Predictions of a model fitted to DFT for known or invented materials (not simulated directly)

ML-r2SCAN meta-GGA run on SO₂ (201) surface (P4₂/mbc) finished: surface energy = 0.1 J/m2
ML-r2SCAN meta-GGA run on amorphous SiO₂/HfO₂ with a mixed-oxide dipole layer (50% Mo, 50% Pr) (remark: a learned potential made the glass; this method failed a lab check; the HfO2 is largely crystalline) finished: threshold shift = -0.40 V
ML-r2SCAN meta-GGA run on MnCu5Sb (Amm2) finished: shear modulus = 40 GPa
ML-r2SCAN meta-GGA run on CuMg₂InSe₄ (Cm) finished: hole mass = 1.0 m_e
ML-r²SCAN with HSE06 band edges run on Ga₄SnO₇ (Pmn2₁), Cr_{Ga} defect (remark: further charges may be stable) finished: transition level above valence band (+1/0) = 1.6 eV
an ML model of the study of adsorption in HSE06+D4 (starting from r²SCAN+rVV10's structures) run on NpCoIn (001) surface (Imma) finished: adsorption energy of CO by HSE06+D4 = -2.0 eV
ML-r²SCAN+rVV10 run on I4/mmm CaO₂(001) on a R3̄m CdCN₂(112̄0) substrate (remark: this method failed a lab check) finished: work of separation = 0.6 J/m²
ML-r2SCAN meta-GGA run on RhBiFe₂O₆ (Pmc2₁) finished: bulk modulus = 170 GPa
ML-r2SCAN meta-GGA run on Hf₃Ag₄Ga₄ (Immm) finished: formation energy = -0.2 eV/atom
ML-r²SCAN+rVV10 run on NiSi₂(110)/single-layer MoSe₂ contact finished: unrelaxed work of separation = 0.4 J/m²
ML-HSE06 hybrid DFT run on Rb2KLaH6 (Fm-3m) finished: formation energy = -0.3 eV/atom
ML-r²SCAN with HSE06's shift run on glassy Nb₀.₂₄As₀.₂₉Se₀.₄₇ (remark: a learned potential made the glass; this method failed a lab check) finished: predicted Tauc gap = 1.5 eV
ML-r²SCAN+rVV10 run on glassy Si-N (8 at.% N, balance Si, density 2.336 g/cm³) (remark: a learned potential made the glass) finished: formation energy = 0.1 eV/atom
ML-r²SCAN+rVV10 with HSE06 band edges run on I4/mcm Ta₅Ge₃(110)/C2/m Al₂O₃(100) contact (remark: this method failed a lab check) finished: electron barrier = 1.8 eV
ML-HSE06 + SOC run on Al₀.₃₁₂₅Ga₀.₆₈₇₅As₀.₇₅P₀.₂₅/InₓAl₁₋ₓAs (x = 0.4375) heterojunction grown on GaAs(001) (remark: this method failed a lab check) finished: hole barrier from the first layer into the second = -0.1 eV
ML-r2SCAN meta-GGA run on LiSr₂Al₂PTe₄ (P1̄) finished: electronic permittivity by r2SCAN = 6.2
ML-r²SCAN+rVV10 with HSE06 band edges run on P6̄m2 LiPd(101̄1)/P4₂/mbc PdSe(110) contact (remark: this method failed a lab check) finished: electron barrier = 0.0 eV
ML-r²SCAN with HSE06 band edges run on CuMg2GaS4 (I-42m), interstitial C, in the growth that favours it most (remark: further charges may be stable) finished: formation energy with Fermi level in mid gap = 4.5 eV
ML-r2SCAN meta-GGA run on TlLiS (P4/nmm) finished: mean electron effective mass = 0.3 m_e
ML-r2SCAN meta-GGA run on W₆CrGa (Amm2) finished: predicted band gap = 0.0 eV
ML-r²SCAN+rVV10 run on Sn(100)/BeAl₂O₄(101) stack (remark: this method failed a lab check) finished: work of separation = 0.6 J/m²
ML-HSE06 + SOC run on In₀.₁₂₅Ga₀.₈₇₅As₀.₁₂₅Sb₀.₈₇₅/ZnₓMg₁₋ₓS (x = 0.0625) heterojunction grown on ZnTe(001) (remark: this method failed a lab check) finished: electron barrier from the first layer into the second = 0.5 eV
ML-r2SCAN meta-GGA run on YNb2Bi (Fm-3m), (100) surface finished: work function = 3.2 eV
ML-r²SCAN+rVV10 run on NdY₃S₆ (011) surface (Cmcm) finished: surface energy = 0.8 J/m2